This document contains no calculations or measurements, only machine-learned estimates of what each named method would give. Some random noise has been added.

ML-HSE06 puts the trapping energy (energy released when the neutral cluster binds one more neutral interstitial) for one Cr atom in an interstitial position attached to a vacancy decorated with one Mg on adjacent substitutional sites in Ge (Fd-3m) at 2.4 eV.
Note on a cluster of two N and one Ga substituted next to a vacancy in Ge (remark: all defects neutral): cumulative binding energy with ML-HSE06 is 3.9 eV.
Here the total binding energy (energy released on assembling the neutral cluster from isolated neutral defects) for the vacancy-centred GaIn3V cluster in silicon is given by ML-HSE06 as 6.51 eV.
With exchange and correlation described by ML-HSE06, the incremental binding energy (separate cluster and interstitial minus the combined complex, all neutral) for an extra C atom between lattice sites added to a single SnV defect in Si is 5.5 eV.
Density functional theory with ML-HSE06 puts the binding energy (drop in energy from two distant neutral defects to one neutral pair) for one P atom in place of a host Si atom directly beside the vanadium interstitial in SiGe, ordered as zinc blende (the real alloy is random) at about 0.4 eV.
Next is a pair of adjacent defects in SiGe comprising the Bi_Ge substitutional defect and the B interstitial (remark: all defects neutral), where ML-HSE06 puts the pair binding energy at 0.36 eV.
For a system consisting of a complex of substitutional Ga on the Ge site and the B interstitial at nearest-neighbour separation in SiGe, ordered as zinc blende (the real alloy is random), the ML-HSE06 pairing energy (isolated neutral defects minus neutral pair, positive if bound) is 1.49 eV.
With exchange and correlation described by ML-HSE06, the neutral-state binding energy for the 1NN complex of substitutional In with a single vanadium interstitial in silicon is 2.0 eV.
For the Zr_i defect added to a cluster of three Zn substituted next to a vacancy in germanium (remark: all defects neutral), the ML-HSE06 stepwise interstitial binding energy is about 2.1 eV.
Estimated pairwise binding energy for substitutional Mn adjacent to Nb at a site normally held by Si in silicon (remark: all defects neutral) (ML-HSE06): about 2.6 eV.
The table lists the ML-HSE06 incremental binding energy (separate cluster and interstitial minus the combined complex, all neutral) for the complex formed when the Na interstitial joins a vacancy whose nearest neighbours include two Ga in germanium as about 2.24 eV.
In the ML-HSE06 description of the first-neighbour pair formed by the Ta-on-Ge substitution and Au at an interstitial site in germanium, the neutral-pair binding energy (positive when the pair is more stable than its separate neutral parts) is 2.6 eV.
Turning to the O interstitial added to a vacancy whose nearest neighbours include one Se in germanium, the ML-HSE06 sequential binding energy (energy with which the preformed neutral cluster holds one further neutral interstitial) amounts to about 1.9 eV.
[ML-HSE06] The pair binding energy (energy of the isolated neutral defects minus that of the neutral pair) for the 1NN complex of Y at a site normally held by Ge with Sb at a site normally held by Ge in Ge is 1.79 eV.
Density functional theory with ML-HSE06 puts the binding energy (neutral pair relative to its separate neutral parts, positive if bound) for the S_i defect paired with a single Fe atom replacing Ge at nearest-neighbour distance in SiGe at about 0.9 eV.
